* CuTa2O6 in P21/c: ML-r2SCAN+U shifted to the HSE06 gap refractive index at 589 nm (along c) 2.17